# Learned estimates of DFT results for real and hypothetical materials (not simulated directly)

Calculations on TiNb6V2Si3O24 (space group Cm) with ML-r2SCAN+U and HSE06 yield a highest polar longitudinal frequency of 1075 cm-1.
Calculations on HgBe3S4 (space group P-43m) with ML-r2SCAN+rVV10 yield a vibrational free energy (200 K) of 47.4 meV/atom.
Calculations on PrHCl2 (space group R3m) with ML-r2SCAN+rVV10 yield a hole mass (in the ab plane) of 2.56 m_e.
Calculations on AgSiF6 (space group P-1) with ML-r²SCAN yield a predicted gap slope with log volume of 0.05 eV.